These calculated values have been blurred a little, so none is exact.

In the case of Sn replacing Ge or Si at the interface between Ge and the Si(001) substrate (1.69×10¹⁴ per cm²), the interface segregation energy E_seg with respect to bulk Si from approximate HSE06 is -0.1 eV.
Here the energy change on moving the impurity from the interior of GaAs to the interior of In0.25Ga0.75As for Fe in place of Ga or In at the interface of In0.25Ga0.75As on GaAs(001) (1.56×10¹⁴ per cm²) is given by approximate HSE06 as -0.04 eV.
Within the approximate HSE06 approximation, the energy change on moving the impurity from the interior of GaAs to the interior of In0.5Ga0.5P for Si incorporated on Ga or In sites at the In0.5Ga0.5P/GaAs(001) heterojunction interface (1.56×10¹⁴ per cm²) takes the value about -0.30 eV.
Result for arsenic in ruthenium at 550 K, approximate r²SCAN level, GB segregation free energy: about -1.2 eV.
The shift in the Schottky barrier for electrons that approximate HSE06 + spin-orbit coupling assigns to P_Si in the film at the a-Y0.33Si0.67/Si interface (sample 4, site 3, neighbors: 3 Y, 3 Si) is 0.2 eV.
The metastable (0/1−) acceptor level below the conduction band obtained with approximate HSE06 for P on Si's site next to P on Si's site in beta-Si3N4 (P63/m) is about 0.49 eV.
Method: approximate r²SCAN+rVV10 with HSE06 band edges; property: conduction band offset Ec(MoSeS) − Ec(MoSe2); structure: MoSeS on MoSe2; value: -0.55 eV.
In this work, the partition energy ΔE_part (Si0.5Ge0.5 − Si) for the Si0.5Ge0.5/Si(111) heterojunction with As on an interfacial Ge or Si site (1.95×10¹⁴ per cm²) (remark: the alloy is an ordered stand-in) at the approximate HSE06 level is 0.04 eV.
With the approximate r²SCAN (VASP, relaxed) functional, the shift in the Schottky barrier for electrons for Sb substituting for Si in plane 2 (site 2, 4 Si neighbors) at the a-Ti0.50Si0.50/Si interface, sample 10 works out to about -0.3 eV.
For reference, the approximate r²SCAN minimum segregation energy for phosphorus in molybdenum at 600 K is about -2.6 eV.
We report the approximate r²SCAN minimum computed energy of the pair at 4.01 Å relative to the pair at its shortest separation (total charge 0) for the Bi_Ge–B_Ge complex in Ge-I as about 0.11 eV.
At the approximate r²SCAN level, the binding energy Eb (positive means attraction) for Al_Zr^{1-} + Ta_Hf^{0} → (Al_Zr-Ta_Hf)^{1-} for the Ta_Hf–Al_Zr complex in ordered Hf0.5Zr0.5O2 (Pc, monoclinic, an ordered alloy) is 0.01 eV.
If approximate HSE06 is used for the Ga_Hf–Al_Zr complex in ordered Hf0.5Zr0.5O2 (Pc, monoclinic, an ordered alloy) (remark: the host may rearrange around Al_Zr–Ga_Hf(0)), the resulting (0/2−) transition level below the conduction band is 3.97 eV.
The table lists the approximate r²SCAN with HSE06 band edges n-type Schottky barrier for YGa6 on InGaP2(001) (remark: this method failed its lab check) as about 0.1 eV.
What does approximate HSE06 give for the binding energy Eb (positive means attraction) for Fermi level in the middle of the gap of the O_Se–O_Se complex in 2H-WSe2? about 0.15 eV.
For the N_i–S_O complex in m-HfO2 (remark: S_O–N_i(0) can rearrange into a lower defect; S_O–N_i can rearrange into a lower defect; N_i can rearrange into a lower defect; a level of S_O–N_i may be missing), the binding energy Eb (positive means attraction) for neutral pair from neutral constituents expected from approximate HSE06 is 0.3 eV.
